Within ML-r²SCAN, Ca2SmLuTiIn in R3m is found to have a resistivity ρ at 300 K of 96 μΩ cm.
Within ML-r2SCAN+rVV10 with HSE06 band edges, osmium(0001)/potassium chloride (110) is found to have a φBn of 2.87 eV.
Within ML-r²SCAN, Li6Mn5AlPt10 in P2/m is found to have an E_form of -0.71 eV atom⁻¹.
Within ML-r²SCAN, the (10-10) surface plane of lithium scandium titanium oxide Li3ScTi2O7 in P6_3 is found to have a surface formation energy of 1.01 J m-2.
Within ML-r2SCAN with HSE06 band edges, LaPt5 on InAlAs2(001) (remark: this method failed a lab check) is found to have a φBn of 0.57 eV.
Within ML-HSE, the sodium lithium erbium oxide Na3Li8Er3O10 in P-1 (remark: 4f levels left out) is found to have an estimated band-gap energy of 5.78 eV.
zirconia with a crystalline Hf3TaN4 overlayer, with 7 interfacial O atoms per nm² was studied in ML-r²SCAN (remark: a learned potential made the glass), where its unrelaxed work of separation equals 5.40 J m-2.
Within ML-HSE, Pr6Nd2UTi9O33 in P-1 (remark: 4f levels left out) is found to have an estimated band-gap energy of 3.64 eV.
The (01-12) surface of Gd2YV2InO10 in R3m (from the bulk band edges) was studied in ML-r²SCAN, where its ionisation energy equals 4.37 eV.
the zirconium niobium hydride ZrNb5H3 in P6_3/mcm was studied in ML-r²SCAN, where its estimated band-gap energy equals 0.00 eV.
Within ML-r2SCAN+rVV10, Cd and Cu on each other's sites in CuCd3S4 in P-43m (charge: 0) is found to have a formation energy of a pair of neighbouring anti-site defects of -0.06 eV.
Ti8CuSn2 in P21 was studied in ML-GGA-PBEsol, where its G-modulus equals 46.9 GPa.